Estimates, from a fitted model

Columns: ML-estimated thermal conductivity [W/(cm K)]; ML-estimated enthalpy of formation [eV/atom]; ML-estimated rigidity [GPa]
CuF: 0.0226, -1.20, 14.3
InSb0.4N0.6: 0.066, 0.00, 25.6
Sc0.2Yb1.8Si2O7: 0.0419, -3.49, 67
Zn2Ge: 0.214, -0.04, 36.2
Rb3Yb2Cl9: 0.0107, -2.48, 10.0
Cr2In4Si2O13: 0.0408, -2.35, 80
SnSi2Br12: 0.0056, -0.89, 4.24
NiSe9: 0.0145, -0.07, 12.4
Cd0.11Zn0.89Te: 0.0435, -0.59, 21.9
Hf3Ni3P4: 0.062, -1.09, 92
BeNa4P2 (space group R-3m): 0.0294, -0.50, 13.5
AsRu3S3F11: 0.0173, -1.67, 16.0
Ca5Si2Sb6As2P2: 0.0413, -0.73, 27.8
CaNd2Mg2Cd2Te8: 0.0073, -1.18, 20.0
NiAs3: 0.162, -0.19, 54
HoSbSe3: 0.0080, -1.14, 20.0
MnS0.37Se0.63: 0.0258, -0.88, 18.1
GdLiW2O8: 0.0303, -2.69, 42.2
Si4NiSn3: 0.289, -0.07, 39.4
Ca2Ge0.37Si0.63: 0.0128, -0.61, 23.8
Mg0.91Sn0.09: 0.418, -0.09, 19.6
VCO3 (space group No. 167): 0.082, -1.98, 62
TbNiSi: 0.113, -0.84, 60
Pd(GeP)3: 0.0455, -0.29, 47.9
CdBiSe2F: 0.0088, -1.02, 21.7
CuCr1.27Sn0.73S4: 0.0135, -0.70, 35.6
FeGa2: 0.0323, -0.16, 63
AgHo(MoO4)2: 0.0170, -2.23, 31.2
YPdGe: 0.133, -1.03, 54
NaMgP0.8V0.2O4: 0.0259, -2.75, 48.9
Zr0.11Mg0.89O: 0.086, -3.14, 115
Bi2Ca2Yb: 0.0164, -1.02, 23.5